Surrogate-model predictions for real and hypothetical materials

ML-r2SCAN+rVV10 predicts that Pd5GeSb (P63) has a predicted band gap of 0.00 eV. ML-r2SCAN+rVV10 predicts that InNaI4 (P212121) has a predicted band gap of 2.62 eV. ML-r2SCAN predicts that AuBa7Sb2O2 (I4/mmm) has a predicted band gap of 0.00 eV. ML-r2SCAN+rVV10 gives ZnMg (P4/nmm) a predicted band gap of 0.00 eV. ML-r2SCAN predicts that Cd2GeO3 (P3) has a predicted band gap of 0.76 eV. ML-r2SCAN predicts that MgSi4Sb4Pd17 (I-43m) has a predicted band gap of 0.00 eV. ML-r2SCAN gives Sn3MgPt4 (P63/mmc) a predicted band gap of 0.00 eV. ML-r2SCAN gives Li3Ta4O12 (C2/m) a predicted band gap of 0.00 eV. ML-r2SCAN+U predicts that ThRb2F6 (Cmcm) has a predicted band gap of 7.24 eV. ML-r2SCAN predicts that InPd2Y2As (P-6m2) has a predicted band gap of 0.00 eV. ML-r2SCAN+U predicts that BeCrPuO6 (P-31c) has a predicted band gap of 0.58 eV. ML-r2SCAN+rVV10 predicts that TbNa4Se6 (I4cm) (remark: 4f levels left out) has a predicted band gap of 0.05 eV.